Estimates for ideal, clean interfaces

Calculations on Fm-3m Al(100) on Pm-3n V3Ge(110) with ML-r2SCAN+rVV10 yield an interface separation energy of 4.2 J/m^2.
With ML-r2SCAN+rVV10, we obtain for NdGa2 (10-11) on TbPO4 (110) (remark: this method failed a lab check: work of separation) an interface separation energy of 1 J/m^2.
With ML-r2SCAN+rVV10, we obtain for NdSb (100) on V (100) an interface separation energy of 2.2 J/m^2.
With ML-r2SCAN+rVV10, we obtain for Y3Ge5 (001) on LaRh (010) an interface separation energy of 2 J/m^2.